The numbers that follow are not calculations or measurements: all are machine-learned estimates of what the specified method would give. Some random noise has been added.

The value we adopt for the ML-HSE06 pair binding energy (neutral charge states, negative if unbound) of a complex of the V_Si defect and interstitial Ag at nearest-neighbour separation in Si2N2O (Cmc21) is 6.33 eV.
Q: What is the ML-HSE06 pair binding energy for the Pt interstitial and the Cu_i defect on neighbouring sites in anatase TiO2 (remark: all defects neutral)? A: 0.4 eV.
With exchange and correlation described by ML-HSE06, the neutral-state binding energy for bulk 2H-MoS2 containing the S vacancy and the Pd interstitial as nearest neighbours is 2.0 eV.
Going by ML-HSE06, the neutral complex binding energy for an extra Co atom between lattice sites and Sr substituting for La in adjacent positions in the La2O3 (P-3m1) lattice should be 4.07 eV.
Entry for one Zr atom in an interstitial position as a nearest neighbour of the vanadium interstitial in bulk 2H-WS2: ML-HSE06 complex binding energy (sum of the two neutral formation energies minus that of the neutral pair) = 0.8 eV.
The predicted neutral complex binding energy for the nearest-neighbour configuration of the Be_Ge substitutional defect and the Mn_Ge substitutional defect in quartz-type GeO2, using ML-HSE06, is 2.92 eV.
In the ML-HSE06 description of the Ta_i defect as a nearest neighbour of interstitial Nb in ZrO2 (remark: all defects neutral), the defect-pair binding energy is 0.00 eV.
In the case of Y at a site normally held by Zn immediately neighbouring interstitial Ni in ZnO (remark: all defects neutral), the defect-defect binding energy from ML-HSE06 is 0.3 eV.
